| Crystal | Symmetry | Theory | Intensity of the strongest IR band [km/mol] |
|---|---|---|---|
| PbAl2O4 | Ama2 | ML-DFT (r2SCAN) | 860 |
| CaLaCrO4 | I4mm, No. 107 | ML-r2SCAN+U and HSE06 | 1711 |
| SrZr2Mn3In2F18 | R3, No. 146 | ML-r2SCAN+U and HSE06 | 1825 |
| MgZn2As2 | P-3m1, No. 164 | ML-DFT (r2SCAN) | 1124 |
| SrPb(SeO4)2 | R-3, No. 148 | ML-r2SCAN+U and HSE06 | 2491 |
| Pb3SeS2 | C2/c | ML-r2SCAN+rVV10 and r2SCAN | 1624 |
| Sc2GaSeS3 | P1 | ML-DFT (r2SCAN) | 617 |
| Cs2Ca2(CO3)3 | I2_13, No. 199 | ML-DFT (r2SCAN) | 5008 |
| BiCdF5 | C2/c, No. 15 | ML-r2SCAN+U and HSE06 | 612 |
| Ba4Te3Ru2O15 | R3m, No. 160 | ML-DFT (r2SCAN) | 5373 |
| AgBi5S8 | F-43m, No. 216 | ML-r2SCAN+rVV10 and r2SCAN | 4584 |
| YCrS3 | Pnma | ML-r2SCAN and PBEsol+U | 499 |
| CsGdO4 | P4/nbm, No. 125 | ML-r2SCAN+rVV10 and PBEsol | 937 |
| Ga36SbN35 | P3m1, No. 156 | ML-DFT (r2SCAN) | 7435 |
| BaLu2S4 | Cc, No. 9 | ML-DFT (r2SCAN) | 545 |
| Rb2Sr2Zn4MoC3O16 | P-1, No. 2 | ML-DFT (r2SCAN) | 3538 |
| LaLiGeTe3 | P21/m | ML-r2SCAN+rVV10 and r2SCAN | 470 |
| LaMoO4 | I4_1/a, No. 88 | ML-r2SCAN+U and HSE06 | 2848 |
| Na3TaF8 | P6_3mc, No. 186 | ML-DFT (r2SCAN) | 648 |
| LaMg6B2Sb3O18 | C2 | ML-DFT (r2SCAN) | 2368 |
| BaCaGaOF6 | Cc, No. 9 | ML-r2SCAN+U and HSE06 | 353 |
| Ca2CuSi2O7 | Cm, No. 8 | ML-r2SCAN and HSE06 | 1263 |
| K3AuS2 | Ibam, No. 72 | ML-DFT (r2SCAN) | 315 |
| CaAu2Cl8 | P21/c | ML-DFT (r2SCAN) | 266 |
| La2P2Se6 | Pc, No. 7 | ML-r2SCAN+rVV10 and r2SCAN | 246 |
| CdCaSe2 | I-42d, No. 122 | ML-r2SCAN+rVV10 and r2SCAN | 296 |
| Li6MgI8 | Fm-3m, No. 225 | ML-DFT (r2SCAN) | 2862 |
| Cd2Si2As3P | C2 | ML-DFT (r2SCAN) | 500 |
| Li3Ce2AgSe6 | C2/m, No. 12 | ML-r2SCAN+rVV10 and r2SCAN | 1311 |
| SrHf2SnO6 | Amm2, No. 38 | ML-DFT (r2SCAN) | 2199 |
| Rb3AlFe2O9 | P3m1 | ML-r2SCAN+U and HSE06 | 2485 |
| Mo2OsW3Se3S6O3 | P-1, No. 2 | ML-r2SCAN+rVV10 and r2SCAN | 412 |